Estimates for ideal, clean interfaces

TiSb2(112) [I4/mcm]/WN(0001) [P-6m2] interface
functional: ML-estimated r²SCAN+rVV10
work of separation: 3.67 J m⁻²

LuRh2(110) [Fd-3m]/LiTl(110) [Pm-3m] interface
functional: ML-estimated r²SCAN+rVV10
work of separation: 2.45 J m⁻²

P4/nmm Ta2Se(001) on Fm-3m Ag(111)
functional: ML-estimated r²SCAN+rVV10
work of separation: 0.87 J m⁻²

Co(0001)/TaN-terminated ε-Fe2N-structured Ta2N(11−21) stack
functional: ML-estimated r²SCAN+rVV10
remark: this method has passed no lab check, and failed one on pairs that react
work of separation: 4.34 J m⁻²

I4/mcm Mo2B(101) on Pm-3m Sc3InN(100)
functional: ML-estimated r²SCAN+rVV10
work of separation: 3.53 J m⁻²

Ni2B(101) [I4/mcm]/RhTe(10-11) [P6_3/mmc] interface
functional: ML-estimated r²SCAN+rVV10
work of separation: 3.02 J m⁻²

Na(110)/rock salt-structured ZrC(110) stack
functional: ML-estimated r²SCAN+rVV10
remark: this method has passed no lab check, and failed one on pairs that react
work of separation: 1.42 J m⁻²

AuSn4(010) [Ccce]/Ac(100) [Fm-3m] interface
functional: ML-estimated r²SCAN+rVV10
work of separation: 2.38 J m⁻²